Q: What does ML-r2SCAN give for Au2Zn8Zr (space group #71)?
A: The bulk modulus is 108 GPa.

Task: estimate the ML-r2SCAN result for BHoIr3 (space group #221).
Answer: bulk modulus 244 GPa

Q: What does ML-r2SCAN give for As9O36SiTa3Ti2 (space group #161)?
A: The bulk modulus is 64 GPa.

Task: estimate the ML-r2SCAN result for LaNa2O12Rh3 (space group #4).
Answer: bulk modulus 81 GPa

Task: estimate the ML-r²SCAN+rVV10 result for Cs5Pb8Zn (space group #166).
Answer: bulk modulus 15.2 GPa

Task: estimate the ML-r²SCAN+rVV10 result for Hf4FePd3Sb4 (space group P-43m).
Answer: bulk modulus 141 GPa

Task: estimate the ML-r2SCAN result for F6InSn2 (space group #14).
Answer: bulk modulus 11.5 GPa

Task: estimate the ML-r²SCAN+rVV10 result for TlAl2La4 (space group P4/nbm).
Answer: bulk modulus 45.1 GPa